Provenance: each value below was estimated by a machine-learned model emulating the named method, and none was calculated or measured. Some random noise has been added.

For the (B_i–Pd_Si) defect complex in diamond cubic Si, the estimated HSE binding energy (positive if they attract) (between neutral defects) is about 3.4 eV.
In the case of a defect pair of a Si dopant on an O site and Li in an interstitial position (Si_O–Li_i) in cubic scandium sesquioxide (Ia-3, #206), the association energy for neutral defects (positive if bound) from estimated HSE is about 2.6 eV.
The estimated HSE value of the binding energy (positive if they attract) (between neutral defects) for Fe on the Ge site neighboring the W interstitial (Fe$_{\mathrm{Ge}}$–W$_{\mathrm{i}}$) in zinc-blende SiGe (F$\bar{4}$3m, no. 216, modeled as an ordered alloy) is 2.18 eV.
Note that the estimated HSE pair binding energy for neutral pair from neutral constituents (> 0 is attractive) for an Al_Si-N_Ge pair in zinc-blende SiGe (F-43m, #216, ordered arrangement of the alloy atoms) is 2.14 eV.
Note on the (Li$_{\mathrm{i}}$ + Co$_{\mathrm{i}}$) complex in zinc-blende SiGe (modeled as an ordered alloy): binding energy (neutral defects, positive if bound) with estimated HSE is about 1.02 eV.
We consider Mn on Si's site next to interstitial Ru in zinc-blende SiGe (F-43m, an ordered alloy), for which the estimated HSE binding energy (positive if they attract) (between neutral defects) is about 1.91 eV.
Method: estimated HSE; property: interstitial-to-cluster binding energy; structure: a vacancy whose nearest neighbours include four Bi in diamond-cubic Ge (Fd-3m) with an interstitial Zr atom attached (remark: all defects neutral); value: 0.99 eV.
The estimated HSE prediction for the complex binding energy (energy released on pairing) for neutral pair from neutral constituents of Br on F's site next to Cd on Ca's site in CaF2 (Fm-3m) is 1.7 eV.
